| compound | method | remark | interlayer separation energy [J/m²] |
|---|---|---|---|
| two-layer Tl2Te5 (bulk space group 15) | ML-r2SCAN+rVV10 | this method failed a lab check | 0.368 |
| Cr3Te4 homobilayer | ML-r2SCAN+rVV10 | this method failed a lab check | 0.390 |
| AsNiTe3 homobilayer | ML-r2SCAN+rVV10 | this method failed a lab check | 0.409 |
| bilayer V3SI7 | ML-r2SCAN+rVV10 | this method failed a lab check | 0.233 |
| ZrBr homobilayer | ML-r2SCAN+rVV10 | this method failed a lab check | 0.277 |
| CoCl2 homobilayer | ML-r2SCAN+rVV10 | this method failed a lab check | 0.207 |
| NbOSb2 homobilayer | ML-r2SCAN+rVV10 | this method failed a lab check | 0.386 |
| Rb2IF(H2O) homobilayer | ML-r2SCAN+rVV10 | this method failed a lab check | 0.414 |
| ZnAl2Se4 homobilayer | ML-r2SCAN+rVV10 | this method failed a lab check | 0.323 |
| MgTl2Se4 homobilayer | ML-r2SCAN+rVV10 | this method failed a lab check | 0.275 |
| MoO3 homobilayer | ML-r2SCAN+rVV10 | this method failed a lab check | 0.381 |
| CoTe homobilayer | ML-r2SCAN+rVV10 | this method failed a lab check | 0.368 |